ML-DFT-r2SCAN predicts that the (001) surface of MoSnB4 [Pmmn] has a surface formation energy of 0.43 J m-2. ML-r2SCAN+rVV10 predicts that Cs2Na2Al3GaCl16 [R-3] has a hole effective mass mh* of 12.5 m0. ML-DFT-r2SCAN predicts that the (101) surface of Mn10Al3Ga2Ge5 [C2/m] has a vacuum work function of 4.39 eV. ML-GW (G0W0@HSE06) predicts that Ba3SeS2 [Pmmn] has an estimated electronic band gap of 3.90 eV. an ML model of a dielectric-dependent hybrid+SOC predicts that a KNbO3/Ba0.5Pb0.5HfO3 heterostructure grown on SrHfO3(001) (remark: this method failed a lab check) has a band offset CBM(second layer) − CBM(first layer) of 1.80 eV. ML-r2SCAN+rVV10 predicts that amorphous Ga0.13Si0.17Te0.39Se0.31 (remark: a learned potential made the glass) has a mass per unit volume of 4.44 g/cm3. ML-DFT-r2SCAN gives Ba3Ca [Immm] a free-carrier plasma frequency of 1.66 eV. ML-DFT-r2SCAN gives RbPd2F6 [Fd-3m] a free-carrier plasma frequency of 1.73 eV. ML-r2SCAN+rVV10 predicts that a film of Ru (10-10) (P63/mmc) on ThSe (100) (Fm-3m) (remark: this method failed a lab check) has a W_sep of 3.31 J m-2. ML-r2SCAN+rVV10 gives the (001) facet of RbLa9Ti5S24 [P2/m] an IP of 4.71 eV. ML-DFT-r2SCAN predicts that the (111) facet of Ti2Pd2Au [Cmcm] has an Ead of N using r²SCAN of -1.89 eV. ML-r2SCAN+rVV10 gives 2L-CoC2N2S2 (remark: this method failed a lab check) a work of separation W_sep of 0.219 J m-2. ML-r2SCAN+rVV10 gives amorphous silicon barium oxynitride (Ba/(Si+Ba) = 0.1, N/(N+O) = 0.69) (remark: a learned potential made the glass) a mass per unit volume of 3.22 g/cm3. ML-r2SCAN+rVV10 with HSE06 band edges gives the CaF2 (111) (Fm-3m)/CdSe (11-20) (P63mc) interface a band offset VBM(film) − VBM(substrate) of -3.99 eV. ML-r2SCAN+rVV10 predicts that Ni5Y2 [C2/c] has a bulk elastic modulus of 133 GPa. ML-DFT-r2SCAN gives IrCu3 [Pm-3m] a free-carrier plasma frequency of 5.70 eV. ML-HSE06+SOC predicts that a GaAsSb (Sb fraction 0.4375)/InGaP (In fraction 0.9375) heterostructure grown on In0.375Ga0.625As(001) (remark: this method failed a lab check) has a band offset CBM(second layer) − CBM(first layer) of -0.17 eV. ML-DFT-HSE06 predicts that Ag23CuMo8O32 [Cm] has an estimated electronic band gap of 1.14 eV. ML-r2SCAN+U gives Fe8CoCl12O8 [Cc] a formation enthalpy of -1.23 eV atom⁻¹. ML-r2SCANh gives Mg3Pt9W4N16 [I-4m2] a static dielectric constant of 15.5. ML-DFT-r2SCAN gives a neutral Ru-site vacancy in BaCa3Ru4Se12 [P3] (Ru-rich limit) a defect formation energy of 0.81 eV. ML-DFT-r2SCAN gives Zn2MnN3 [Cmc21] an electronic part of the relative permittivity (εel) of 10.7. ML-DFT-r2SCAN gives GaSb3O6 [P21] (remark: without LO-TO splitting) a maximum zone-center phonon frequency (no LO-TO splitting) of 777 cm^-1. ML-DFT-r2SCAN gives HfNb2O7 [R-3m] a bulk elastic modulus of 79 GPa. ML-r2SCAN+U predicts that BaV2GeO8 [C2/m] has a formation enthalpy of -2.54 eV atom⁻¹. ML-r2SCAN+rVV10 predicts that ScZrGa2 [Amm2] has a bulk elastic modulus of 104 GPa. ML-DFT-r2SCAN gives the (110) facet of Zn2GaSbN4 [Pmn21] (from the bulk band edges) an IP of 5.57 eV. ML-r2SCAN and HSE06 predicts that Ba4CaMo3O12 [Immm] has a static dielectric constant of 29.8. ML-DFT-r2SCAN predicts that LaHf2F11 [Ibam] has a r2SCAN high-frequency relative permittivity of 2.27. ML-DFT-r2SCAN gives the (001) surface of Sc3Al4 [Immm] a vacuum work function of 2.85 eV. ML-DFT-HSE06 gives Al on the Zr site in Ba6SrZr(BO3)6 [R-3] (remark: further charges may be stable) a transition level ε(0/1−) measured from the VBM of 0.72 eV. ML-DFT-r2SCAN predicts that the a-SiO2/a-HfO2 heterostructure with a ternary oxide interlayer of 75 cation% Ti and 25 cation% Ca (remark: a learned potential made the glass; this method failed a lab check; the HfO2 is largely crystalline) has a Vth change of -0.266 V.